{"formula": "rubidium calcium plutonium oxide Rb2CaPu3O12", "sg": "R-3m", "xc": "ML-r2SCAN meta-GGA", "magnetic moment per atom [μ_B/atom]": 0.116}